Estimated by a model fitted to DFT

crystal  method  remark  W_sep [J m⁻²]
ScVO4 (101) (I4_1/amd)/InSe (0001) (P6_3/mmc)  ML-predicted r²SCAN+rVV10  -  0.35
WB (112)–Pt (111) interface  ML-predicted r²SCAN+rVV10  this method has passed no lab check, and failed one on pairs that react  4.35